ML-r²SCAN+rVV10 with HSE06 band edges predicts that the cubic Al(100)/monoclinic Ba<sub>2</sub>TiO<sub>4</sub>(10-1) interface (remark: this method failed a lab check) has an electron Schottky barrier of 1.55 eV.

ML-r²SCAN+rVV10 with HSE06 band edges gives the orthorhombic ScGe<sub>2</sub>(010)/orthorhombic Sb<sub>2</sub>Se<sub>3</sub>(100) interface (remark: this method failed a lab check) an electron Schottky barrier of 0.28 eV.